Surrogate-model predictions

ML-r2SCAN gives diffusing C interstitials in charge state 0 in HfO2 (Pca21) (polar orthorhombic) a migration energy of 1.33 eV.
ML-estimated r2SCAN gives vacancy-mediated Si diffusion in ZnSe (F-43m) (zinc-blende, on Zn's site, paired with a vacancy of Zn, charge -2) a migration barrier of 1.73 eV.
estimated r2SCAN predicts that Pd_Si bound to a nearest-neighbour Si vacancy in CoSi2 (fluorite-type) has a migration barrier of 1.83 eV.
ML-estimated r2SCAN predicts that Cl atom at an interstitial site, q = +1 in MoS2 (P63/mmc) (bulk 2H) has a rate-limiting migration barrier of 0.69 eV.